Neither calculated nor measured, every value below is a machine-learned model's estimate of what the named method would find. Some random noise has been added.

For reference, the ML-predicted r2SCAN dopant segregation energy (best interface site relative to the semiconductor interior, negative if the interface is preferred) for substitutional S on the Si site in the interfacial region of Pd3Sn (relaxed from COD 9004160)/SiGe(110) (remark: an idealized interface) is -2.2 eV.
The ML-predicted HSE06 functional places the incremental interstitial binding energy for Zn at an interstitial site trapped by a vacancy whose nearest neighbours include two B in silicon (remark: all defects neutral) at 4.5 eV.
Within the ML-predicted HSE06 approximation, the binding energy (separated minus paired, all defects neutral) for the As_O substitutional defect immediately neighbouring the vanadium interstitial in α-Al2O3 takes the value about 5.4 eV.
For a single Cl interstitial at the Si(001) face beneath a layer of amorphous Ga0.7La0.3O1.5 (remark: an idealized interface; a learned potential made the glass), the ML-predicted r2SCAN bulk-to-interface transfer energy (dopant energy at the best interface site minus that in the semiconductor) is -6.4 eV.
Q: What is the ML-predicted r2SCAN best-site segregation energy (interface minus semiconductor interior) for Co at an interstitial site located at the Ge(001)/Bi boundary (remark: an idealized interface)? A: about -0.55 eV.
Result for substitutional Ni on the Si site adjacent to the Re_Si substitutional defect in Si (Fd-3m), ML-predicted HSE06 level, pair dissociation energy (energy needed to split the neutral pair into isolated neutral defects): 0.9 eV.
With the ML-predicted r2SCAN functional, the relaxed adhesion energy (work per area to split the interface, minimized over which surface keeps the impurity) for C-ended WC(0001) (tungsten carbide structure) covered first with B at 1/2 monolayer coverage and then with Pd(111) (remark: not checked against measurements) works out to 2.12 J/m².
ML-predicted r2SCAN+rVV10 predicts the relaxed work of separation for SiO2(0001) (quartz structure) covered first with B at a dose of 1.1e15 cm^-2 and then with Co(0001) (remark: this method failed a lab check: a work of adhesion's change between two substrates) to be 0.3 J/m².
Going by ML-predicted HSE06, the neutral binding energy (referenced to the two isolated neutral defects, positive if pairing is favoured) for germanium with an extra vanadium atom between lattice sites sitting right next to the Fe-on-Ge substitution should be 2.5 eV.
ML-predicted r2SCAN+rVV10 work of separation (relaxed, with the impurity staying on whichever surface gives the lower energy) for lithium niobate-type LiTaO3(10-10) covered first with O impurities at 1.1e15 cm⁻² and then with Tl(0001) (remark: this method failed a lab check: a work of adhesion's change between two substrates): about 0.4 J/m².
The ML-predicted r2SCAN best-site segregation energy (interface minus semiconductor interior) for PdSi (MnP type) on Si(110) with Zn on a host lattice site at the interface (remark: an idealized interface) is about -2.29 eV.
Within the ML-predicted HSE06 approximation, the binding energy (separated minus paired, all defects neutral) for substitutional S on the C site and a single Au interstitial side by side in diamond takes the value 0.72 eV.
Density functional theory with ML-predicted r2SCAN puts the interfacial dopant segregation energy for the B interstitial placed at the amorphous Ti0.8B0.2O1.63N0.18-on-SiGe(001) interface (remark: an idealized interface; a learned potential made the glass) at -2.00 eV.
If you need the defect binding energy (pair and separate parts all uncharged, positive means bound) for the Sc_i defect and Zn at a site normally held by Al in adjacent positions in the zinc-blende AlAs lattice, ML-predicted HSE06 gives about 2.8 eV.
The ML-predicted HSE06 value of the pair binding energy (energy of the isolated neutral defects minus that of the neutral pair) for a single Si vacancy next to a single Hf interstitial in SiGe (F-43m) is about 2.8 eV.
